Calculated results with some random noise added

Si-I, nearest-neighbor pair of Zn at a Si site and a Ga_Si substitution | approximate HSE06 | binding energy with the Fermi level at the valence band's top: 1.15 eV
α-Al2O3, first-neighbour pair formed by a single La atom replacing Al and a vacant Al site | approximate HSE06 (remark: La_Al–v_Al(+2) can rearrange into a lower defect; the host may rearrange around La_Al–v_Al(+2); La_Al–v_Al can rearrange into a lower defect; the host may rearrange around v_Al(+1); v_Al can rearrange into a lower defect) | binding energy of the +2 complex: 1.26 eV
monoclinic ZrO2 [P21/c], La on Zr's site next to Sc on Zr's site | approximate HSE06 (remark: the host may rearrange around La_Zr–Sc_Zr(+1); a lower state of La_Zr–Sc_Zr(+1) may be missing; the host may rearrange around La_Zr(+1)) | binding energy (attraction positive) for La_Zr(+1) + Sc_Zr(0) → La_Zr–Sc_Zr(+1): 2.15 eV
β-Ga2O3 [C2/m], nearest-neighbor pair of indium in place of one gallium atom and a hafnium atom occupying a gallium site | approximate HSE06 | pair binding energy for a Fermi level at the conduction band's bottom: 0.06 eV
rutile SnO2, nearest-neighbor pair of a F atom occupying an O site and an Al atom occupying a Sn site | approximate HSE06 | binding energy, neutral complex from neutral partners: 3.05 eV
wurtzite GaN, Mg on the Ga site beside substitutional In on the Ga sublattice | approximate HSE06 | complex binding energy, In_Ga(0) + Mg_Ga(-1) → In_Ga–Mg_Ga(-1): -0.01 eV
HfZrO4 [Pc], La on Zr's site next to Y on Zr's site, an ordered alloy | approximate HSE06 | pair binding energy for a Fermi level at the conduction band's bottom: -0.1 eV
4H-SiC [P63mc], nearest-neighbor pair of a vacant Si site and N at a C site | approximate HSE06 (remark: N_C–v_Si can rearrange into a lower defect; v_Si can rearrange into a lower defect) | binding energy (positive if they attract) (N_C(+1) + v_Si(-1) → N_C–v_Si(0)): 2.01 eV
hexagonal BN, Al on B's site next to a vacancy of B | approximate HSE06 (remark: Al_B–v_B(-2) has rearranged away from the named sites; v_B can rearrange into a lower defect) | binding energy for Al_B(0) + v_B(-2) → Al_B–v_B(-2): 1.87 eV
zinc-blende InP [F-43m], nearest-neighbour pair of Zn on the In sublattice and Sn at a site normally held by In | approximate HSE06 | Fermi-level-dependent binding energy at the conduction band's bottom: 0.41 eV
diamond, Ge on the C site next to substitutional Ge on the C sublattice | approximate HSE06 | binding energy associated with Ge_C(0) + Ge_C(0) → Ge_C–Ge_C(0): -2.75 eV
zinc-blende GaP [F-43m], S_P-V_P pair | approximate HSE06 (remark: S_P–v_P(-1) can rearrange into a lower defect; the host may rearrange around S_P–v_P(-1); S_P–v_P can rearrange into a lower defect; v_P can rearrange into a lower defect) | stabilization energy of the pair in S_P(+1) + v_P(-2) → S_P–v_P(-1): 1.43 eV
monoclinic HfO2, Ba on Hf's site next to Ca on Hf's site | approximate HSE06 (remark: the host may rearrange around Ba_Hf–Ca_Hf(+1); a lower state of Ba_Hf–Ca_Hf(+1) may be missing; the host may rearrange around Ba_Hf(+1); a lower state of Ba_Hf(+1) may be missing; the host may rearrange around Ca_Hf(0)) | charge-conserving binding energy for Ba_Hf(+1) + Ca_Hf(0) → Ba_Hf–Ca_Hf(+1): 2.1 eV
wurtzite AlN [P63mc], one Si atom in place of a host Al atom directly beside B substituting for Al | approximate HSE06 | binding energy of the neutral pair: 0.43 eV
rhombohedral LaAlO3, complex of the Si-on-Al substitution and a vacancy on the O sublattice at nearest-neighbour separation | approximate HSE06 | binding energy (positive if they attract) (Fermi level at mid-gap): -0.67 eV
SiGe, ordered as zinc blende (the real alloy is random), nearest-neighbour pair of the O_i defect and substitutional B on the Ge site | approximate HSE06 | binding energy of the complex formed via B_Ge(-1) + O_i(0) → B_Ge–O_i(-1): 1 eV
hafnon (HfSiO4), empty O lattice site next to the Si-on-Hf substitution | approximate HSE06 | complex binding energy, Si_Hf(0) + v_O(0) → Si_Hf–v_O(0): 0.35 eV
zircon (ZrSiO4), Al on Si's site next to N on O's site | approximate HSE06 | complex binding energy for total charge -2: -0.81 eV
quartz-type GeO2, single Hf atom replacing Ge immediately neighbouring one Y atom in place of a host Ge atom | approximate HSE06 (remark: the host may rearrange around Hf_Ge–Y_Ge(+2); Y_Ge can rearrange into a lower defect; the host may rearrange around Y_Ge(+2); a lower state of Y_Ge(+2) may be missing) | binding energy (positive if they attract) (Hf_Ge(0) + Y_Ge(+2) → Hf_Ge–Y_Ge(+2)): 0.81 eV
bixbyite Y2O3, F on O's site next to a vacancy of Y | approximate HSE06 (remark: the host may rearrange around F_O–v_Y(+1)) | stabilization energy of the pair in F_O(+1) + v_Y(0) → F_O–v_Y(+1): 0.7 eV
bixbyite Sc2O3, Al on Sc's site next to F on O's site | approximate HSE06 | binding energy of the complex formed via Al_Sc(0) + F_O(+1) → Al_Sc–F_O(+1): -0.05 eV
InGaZnO4 [P2/m], nearest-neighbour configuration of the Mg_Zn substitutional defect and a single F interstitial, an ordered alloy | approximate HSE06 (remark: Mg_Zn–F_i can rearrange into a lower defect; F_i can rearrange into a lower defect) | binding energy of the neutral pair: 0.62 eV
zinc-blende CdTe, P_Te-P_Te pair | approximate HSE06 (remark: the host may rearrange around P_Te–P_Te(0)) | binding energy for all-neutral constituents: 0.69 eV
molybdenite (MoS2) [P63/mmc], O substituting for S paired with substitutional Ta on the Mo sublattice | approximate HSE06 | energy lowering upon pairing, O_S(0) + Ta_Mo(-1) → O_S–Ta_Mo(-1): 0.45 eV